{"compound": "amorphous Fe–Cr–B alloy (90 at.% Fe, 3 at.% Cr and 7 at.% B)", "method": "ML-r²SCAN", "remark": "a learned potential made the glass; the modulus is about 15% above a fully relaxed glass's", "Young's modulus [GPa]": 149}
{"compound": "Ca3CdTe4", "space_group": "P-43m", "system": "migration of the calcium interstitial, ion charge: 2, path: the easiest", "method": "ML-HSE06 on a learned potential's paths", "migration barrier [eV]": 0.56}
{"compound": "Cr3Si contact to Ge(110)", "method": "ML-r²SCAN", "interface energy [J/m²]": 1.94}
{"compound": "a-In0.62Nb0.16W0.15Zn0.07Ox", "method": "ML-r2SCAN with HSE06's shift", "remark": "a learned potential made the glass; this method failed a lab check", "estimated Tauc gap [eV]": 3.57}
{"compound": "LaYO3/SrZr0.5Sn0.5O3 on Sr0.5Pb0.5ZrO3(001)", "method": "an ML model of a dielectric-dependent hybrid+SOC", "remark": "this method failed a lab check", "hole barrier from the first layer into the second [eV]": 0.56}
{"compound": "(01-12)-oriented ScFePd2 surface", "space_group": "R-3m", "method": "ML-r²SCAN", "surface energy [J/m2]": 1.54}
{"compound": "AgInTe2(110)/RbIO3(11-20) junction", "method": "ML-r2SCAN+rVV10 with HSE06 band edges", "valence offset (film less substrate) [eV]": 2.22}
{"compound": "MgNi6Au", "space_group": "P4/mmm", "method": "ML-r²SCAN", "formation energy [eV/atom]": 0.02}
{"compound": "Bi2Se3O10(100)/SrSb2O6(11-20) junction", "method": "ML-r2SCAN+rVV10 with HSE06 band edges", "valence offset (film less substrate) [eV]": 0.61}
{"compound": "amorphous Zr56In20Si15Se9 oxide", "method": "ML-r2SCAN+rVV10", "remark": "a learned potential made the glass", "density [g/cm³]": 5.17}
{"compound": "(0 0 1)-oriented Dy5Mo2O12 surface", "space_group": "C2", "method": "ML-r2SCAN+U+rVV10", "surface energy [J/m2]": 1.51}
{"compound": "Si3Ge(112) [diamond structure (110)]/SrTiO3(110) junction", "method": "ML-r2SCAN+rVV10 with HSE06 band edges", "valence offset (film less substrate) [eV]": 3.21}